Machine-learning estimates, not calculations

The C_Hf substitutional defect directly beside Cu at an interstitial site in monoclinic HfO2 (P21/c) was studied in estimated HSE06, where its binding energy with the Fermi level at the conduction band's bottom equals 2.1 eV.
The Ti_C-Li_i complex in 4H-SiC was studied in estimated HSE06, where its binding energy (positive if they attract) (Ti_C(-1) + Li_i(+1) → Ti_C–Li_i(0)) equals 1.31 eV.